Learned estimates of DFT results.

Formula; Method; Remark; Young's modulus [GPa]
amorphous Ge35Ga24Se41; ML-r2SCAN+rVV10; a learned potential made the glass; 51.1
amorphous C65Y32B3 oxynitride with 58% N; ML-r2SCAN+rVV10; a learned potential made the glass; 95
glassy S-Te-Nb (35 at.% Te and 29 at.% Nb, balance S); ML-r2SCAN+rVV10; a learned potential made the glass; 33.6
glassy Ti-Hf-O (cation ratio Ti:Hf = 52:48); ML-r2SCAN+rVV10; a learned potential made the glass; 136
amorphous Al61W21Si18 oxide; ML-r2SCAN+rVV10; a learned potential made the glass; 87
glassy silicon sodium phosphorus barium oxide (Na/(Si+Na+P+Ba) = 0.12, P/(Si+Na+P+Ba) = 0.11, Ba/(Si+Na+P+Ba) = 0.06); ML-r2SCAN+rVV10; a learned potential made the glass; 53
melt-quenched amorphous Ta-B-Co (31 at.% B and 25 at.% Co, balance Ta); ML-DFT-r2SCAN; "a learned potential made the glass; the modulus is about 15% above a fully relaxed glass's"; 233
glassy bismuth silicon titanium oxide (Si/(Bi+Si+Ti) = 0.25, Ti/(Bi+Si+Ti) = 0.14); ML-r2SCAN+rVV10; a learned potential made the glass; 58
glassy silicon phosphorus oxide (P/(Si+P) = 0.35); ML-r2SCAN+rVV10; a learned potential made the glass; 60
amorphous Hf76Ta12Mg6Si6 oxynitride with 11% N; ML-r2SCAN+rVV10; a learned potential made the glass; 144
glassy Al-N-B (37 at.% N and 4 at.% B, balance Al, mass density 2.341 g cm⁻³); ML-r2SCAN+rVV10; a learned potential made the glass; 192
glassy IGTO (In:Ga:Sn = 64:33:3); ML-r2SCAN+rVV10; a learned potential made the glass; 111